# A fitted model's guesses for known or invented materials

cubic MgTe₂(110)/6H SiC(101̄0); ML-r2SCAN+rVV10; closest atomic contact across the interface: 2.12 Å
C₁₆H₂₀Cu₂ZnSb₂O₂₂ (#2); ML-r2SCAN+rVV10; density: 2.67 g/cm^3
SrPdSn₂Cu (#107); ML-DFT-r2SCAN; N(EF): 0.401 per eV per atom
K₄ZnCd₂Te₆ (#91); ML-r2SCAN+rVV10 shifted to the HSE06 gap; refractive index extrapolated to infinite wavelength: 2.53